Machine-learning estimates, not calculations

Pnma CaZrO3(010) on I-42d CuGaS2(101); surrogate r2SCAN+rVV10; separation work 0.87 J m⁻²
C(0001) [P63/mmc] on top of CoSi(111) [P213]; surrogate r2SCAN+rVV10; separation work 0.65 J m⁻²
ZrSi2(001) [Cmcm] on top of HfSi2(010) [Cmcm]; surrogate r2SCAN+rVV10; separation work 2.97 J m⁻²
RbN3(112) [I4/mcm] on top of CrN(100) [Fm-3m]; surrogate r2SCAN+rVV10; separation work 0.76 J m⁻²
TmMg(100) [Pm-3m] on top of TmTl(111) [Pm-3m]; surrogate r2SCAN+rVV10; separation work 2.25 J m⁻²
CsCl(110) [Pm-3m] on top of K2PdCl4(001) [P4/mmm]; surrogate r2SCAN+rVV10; separation work 0.3 J m⁻²
Co2Si(101) [Pnma] on top of BaMg2P2(0001) [P-3m1]; surrogate r2SCAN+rVV10 (remark: this method failed a lab check: work of separation); separation work 2.11 J m⁻²
TiRu(100) [Pm-3m] on top of CsN3(110) [I4/mcm]; surrogate r2SCAN+rVV10 (remark: this method failed a lab check: work of separation); separation work 0.58 J m⁻²
CoB(210) [Pnma] on top of SrMoO4(001) [I41/a]; surrogate r2SCAN+rVV10 (remark: this method failed a lab check: work of separation); separation work 0.75 J m⁻²
GaN(100) [F-43m] on top of LaAlO3(11-20) [R-3c]; surrogate r2SCAN+rVV10; separation work 2.93 J m⁻²
VH2(111) [Fm-3m] on top of HfMo2(100) [Fd-3m]; surrogate r2SCAN+rVV10; separation work 3.45 J m⁻²
Ti2N(110) [P42/mnm] on top of SrSi6N8(110) [Imm2]; surrogate r2SCAN+rVV10 (remark: this method failed a lab check: work of separation); separation work 4.42 J m⁻²
HfH2(101) [I4/mmm] on top of ZnAs(001) [Pbca]; surrogate r2SCAN+rVV10 (remark: this method failed a lab check: work of separation); separation work 1.54 J m⁻²
YSi(001) [Cmcm] on top of Zr(0001) [P63/mmc]; surrogate r2SCAN+rVV10; separation work 2.74 J m⁻²
Mg3Nb6O11(01-12) [P-3m1] on top of PbF2(110) [Fm-3m]; surrogate r2SCAN+rVV10; separation work 1.81 J m⁻²
P4/nmm ZrSiSe(001) on Pnma ZrPtGe(100); surrogate r2SCAN+rVV10; separation work 1.89 J m⁻²